Machine-learning estimates for materials that may not exist

We ran ML-r²SCAN+rVV10 on the Pt3Sn(111)/Ta2Si(101) (CuAl2 structure) interface (remark: this method failed a lab check) and found that its reversible work per unit area to separate the interface into two free surfaces is 4.20 J m⁻².
When the AgMg(110)/BaF2(111) (fluorite structure) interface is calculated with ML-r²SCAN+rVV10 (remark: this method failed a lab check), the reversible work per unit area to separate the interface into two free surfaces is 0.56 J m⁻².
We ran ML-r²SCAN+rVV10 on Zn(0001) on TiO2(101) (anatase structure) (remark: this method failed a lab check) and found that its reversible work per unit area to separate the interface into two free surfaces is 0.54 J m⁻².
We ran ML-r²SCAN+rVV10 on Ni(111) on RhSi(001) (FeSi structure) (remark: this method failed a lab check) and found that its reversible work per unit area to separate the interface into two free surfaces is 3.77 J m⁻².